| Formula | Symmetry | System | Theory | Result |
|---|---|---|---|---|
| Mn2GaSi(001) | I4/mmm | - | ML-RPBE | DFT (RPBE) adsorption energy for H* -0.24 eV |
| V2CoGa(112) | Immm | - | ML-RPBE | RPBE adsorption energy of CH3 0.17 eV |
| K4Ag2O(20-1) | P21/m | - | an ML model of the study of adsorption in HSE06 (starting from r2SCAN's structures) | ΔE_ads(CO) at the HSE06 level -0.46 eV |
| Cr3InMn(20-21) | P321 | - | an ML model of the study of adsorption in HSE06 (starting from r2SCAN's structures) | DFT-HSE06 adsorption energy of atomic chlorine -1.91 eV |
| FeCr2(102) | Pnma | - | ML-RPBE | DFT (RPBE) adsorption energy for N* -1.61 eV |
| La2Hf2B6P7Ru12(100) | Pnma | - | ML-RPBE | DFT (RPBE) adsorption energy for C* 2.20 eV |
| Ti6ZnGa | Pm-3 | (110) surface | an ML model of the study of adsorption in HSE06+D4 (starting from r2SCAN+rVV10's structures) | adsorption energy of sulfur from HSE06 with the D4 dispersion correction -3.88 eV |
| Ga2B3(11-3) | C2/m | - | an ML model of the study of adsorption in HSE06 (starting from r2SCAN's structures) | ΔE_ads(HCOO) at the HSE06 level -1.97 eV |